crystal, functional, Schottky barrier to the conduction band [eV]
Bi(0001) on a ZnAl2O4(001) substrate, ML-r²SCAN+rVV10 with HSE06 band edges, 2.68
Pt3Sn(111) on an Y2SiO5(001) substrate, ML-r²SCAN+rVV10 with HSE06 band edges, 3.88
Zr(0001) on a Ca-terminated CaZrO3(010) substrate, ML-r²SCAN+rVV10 with HSE06 band edges, 0.90
Rh(111) on a β-gallia-type Ga2O3(010) substrate, ML-r²SCAN+rVV10 with HSE06 band edges, 1.39